Estimated by a model fitted to DFT

{"compound": "CuMnAs(100) (P4/nmm)/Ca2AsI(0001) (R-3m)", "method": "ML-estimated r²SCAN+rVV10", "remark": "this method failed a lab check: work of separation", "work of separation [J/m²]": 0.49}
{"compound": "Ga(010) deposited on V-ended cubic perovskite-structured SrVO3(001)", "method": "ML-estimated r²SCAN+rVV10", "remark": "this method has passed no lab check, and failed one on pairs that react", "work of separation [J/m²]": 0.9}
{"compound": "VB(010) (Cmcm)/Dy(0001) (P63/mmc)", "method": "ML-estimated r²SCAN+rVV10", "work of separation [J/m²]": 3.83}
{"compound": "Pbam Y4C5(010) on Pmc21 InGaN2(010) [wurtzite (10-10)]", "method": "ML-estimated r²SCAN+rVV10", "remark": "this method failed a lab check: work of separation", "work of separation [J/m²]": 2.33}